Ir2CrSi (I4/mmm) | ML-r²SCAN | bulk modulus 273 GPa
PbSr4O6 (R-3c, rhombohedral) | ML-r²SCAN | bulk modulus 90 GPa
TiZr3N2As2 (P3m1) | ML-r²SCAN | bulk modulus 180 GPa
C14H14MnN10 (Pc, monoclinic) | ML-r2SCAN+rVV10 | bulk modulus 15 GPa
Cr2S4O11 (P21/c, monoclinic) | ML-r²SCAN | bulk modulus 42 GPa
W2Te2SeZn (P21, monoclinic) | ML-r2SCAN+rVV10 | bulk modulus 51 GPa
Tl2Nb2O(PO4)2 (P21/c) | ML-PBEsol | bulk modulus 50 GPa
Sc6Si5 (Ibam, orthorhombic) | ML-PBEsol | bulk modulus 97 GPa
KZr2Sn2Te4Au3 (P4mm, tetragonal) | ML-r²SCAN | bulk modulus 45 GPa
PdScLiAs (P4/nmm, tetragonal) | ML-r2SCAN+rVV10 | bulk modulus 91 GPa
Zn4Tl3Al3Te2S8 (P-6, hexagonal) | ML-r2SCAN+rVV10 | bulk modulus 39 GPa
NiTl2Cs2Te4S (P21/c, monoclinic) | ML-r2SCAN+rVV10 | bulk modulus 19 GPa